{"compound": "AlZn₄Zr₅", "space_group": "P4/mmm, #123", "method": "ML-r²SCAN", "reflectance (650 nm) [%]": 55.6}
{"compound": "AuNi₄Ti", "space_group": "F4̄3m, #216", "method": "ML-r²SCAN", "reflectance (650 nm) [%]": 67.5}
{"compound": "Au₅RhIr₄", "space_group": "P4/mmm, #123", "method": "ML-r²SCAN", "reflectance (650 nm) [%]": 73.3}
{"compound": "Ca₃SbIn₂", "space_group": "P4/mmm, #123", "method": "ML-r²SCAN", "reflectance (650 nm) [%]": 64.9}
{"compound": "Pd₂RhMg₅", "space_group": "Pbam, #55", "method": "ML-r²SCAN", "reflectance (650 nm) [%]": 65.6}
{"compound": "InGa₃Ag₂", "space_group": "Cmmm, #65", "method": "ML-r²SCAN", "reflectance (650 nm) [%]": 83.6}
{"compound": "SiSn₂Pd₄Pt₉", "space_group": "P6/mmm, #191", "method": "ML-r²SCAN", "reflectance (650 nm) [%]": 63.5}
{"compound": "Sc2Fe3AgGe4", "space_group": "P-4m2", "method": "ML-r²SCAN", "reflectance (650 nm) [%]": 51.1}
{"compound": "CeGaSi₇Ni₇", "space_group": "R3m, #160", "method": "ML-r²SCAN", "reflectance (650 nm) [%]": 49.8}
{"compound": "SnRu₃Sr₃", "space_group": "Fm3̄m, #225", "method": "ML-r²SCAN", "reflectance (650 nm) [%]": 53.0}
{"compound": "La₃ZnSn₃Sb₂Au₈", "space_group": "I4/mmm, #139", "method": "ML-r²SCAN", "reflectance (650 nm) [%]": 61.8}
{"compound": "Rh₁₂Ca", "space_group": "I4/mmm, #139", "method": "ML-r²SCAN", "reflectance (650 nm) [%]": 76.2}